Crystal & Symmetry & Functional & Electron band mass [mₑ] \\
\hline
Bi$_2$LiNbO$_6$ & P2$_1$/c, monoclinic & ML-DFT-r2SCAN & 0.96 \\